Surrogate-model predictions

* theta-Al2O3, one Mg atom in place of a host Al atom next to substitutional Mg on the Al site: ML-HSE06 Fermi-level-dependent binding energy at the conduction band's bottom -0.52 eV
* 3C-SiC (F-43m), Li on Si's site next to interstitial F: estimated HSE06 (remark: shallow levels aren't counted) +1/0 thermodynamic level below the CBM 1.94 eV
* monoclinic ZrO2, interstitial Cu next to interstitial N: estimated HSE06 (remark: shallow levels aren't counted) transition level above valence band (+2/+1) 2.24 eV
* beta-Ga2O3, Cd occupying one Ga site with an extra Li atom between lattice sites as its nearest neighbour: ML-estimated HSE06 complex binding energy for total charge +1 0.25 eV
* zinc-blende ZnSe, interstitial S in charge state -2: surrogate HSE06 kinetic barrier to long-range diffusion 1.22 eV
* o-HfO2 (Pca21), nearest-neighbour configuration of a vacant O site and Mn at an interstitial site: surrogate HSE06 (remark: shallow levels aren't counted) ε(+3/+2) referenced to the valence band edge 3.1 eV
* cubic diamond (C), Zr_C-Li_i complex: ML-HSE06 binding energy (positive if they attract) (between neutral defects) 1.56 eV
* HfSiO4 (I41/amd), single Ti atom replacing Si directly beside a single Fe atom replacing Hf: estimated HSE06 binding energy (positive if they attract) (Fermi level at the valence band's top) -0.09 eV
* anatase TiO2, Cl at an interstitial site immediately neighbouring Ga occupying one O site: surrogate HSE06 binding energy of the pair in charge state -2 0.63 eV
* alpha-Ge, P on the Ge site next to an extra, interstitial Cu atom: ML-estimated HSE06 (remark: shallow levels aren't counted) +2/0 level, VBM-referenced 0.53 eV
* GaN, mobile interstitial Cu carrying total charge +2, wurtzite: surrogate r2SCAN migration barrier 0.89 eV
* β-Si3N4 (P63/m), O_N substitution next to a C interstitial: ML-estimated HSE06 (remark: shallow levels aren't counted) thermodynamic charge transition level (0/-1) from the valence band 2.66 eV
* alpha-quartz SiO2, Ga substituting for O beside C substituting for O: ML-predicted HSE06 complex binding energy with E_F at the valence band's top -0.64 eV
* zinc-blende InP, Hf at an In site paired with a Ti_In substitution: ML-HSE06 binding energy with the Fermi level at the conduction band's bottom 0.01 eV
* zinc-blende SiGe, C interstitial directly beside Ag at a site normally held by Si, an ordered alloy: ML-predicted HSE06 complex binding energy with E_F at the conduction band's bottom 0.48 eV
* orthorhombic Si2N2O, interstitial As atom in the +3 charge state: ML-HSE06 migration enthalpy 1 eV